| Compound | Space group | Case | Theory | Result |
|---|---|---|---|---|
| Y3NiOs3Ge2 | P-62m | - | ML-r2SCAN meta-GGA | L* 75 |
| TiNb5C6 | C2/m | - | ML-r2SCAN meta-GGA | bulk resistivity × electron mean free path 9 ×10⁻¹⁶ Ω m² |
| Li4B3Ge3Ta5O25 | P1 | - | ML-r2SCAN meta-GGA | ρ 6.1 g/cm^3 |
| MnIn2Al | I4/mmm | - | ML-r2SCAN meta-GGA | plasma frequency along the direction where it is highest 5.0 eV |
| Ba4Ca4Zn3Pd3 | C2/m | - | ML-r2SCAN meta-GGA | real part of the relative permittivity at 633 nm -7 |
| triphosphorus pentanitride (P3N5) | Pna2_1 | - | ML-r2SCAN+rVV10 | magnetic moment 0.00 μB/atom |
| In4Se3Te | Pmn21 | - | ML-r2SCAN+rVV10 shifted to the HSE06 gap | zero-frequency electronic refractive index 2.9 |
| MoO3 | P21/m | interstitial Cl | ML-r2SCAN+rVV10, against HSE06's band edges | deepest defect transition level, from the nearer of the VBM and CBM 1.3 eV |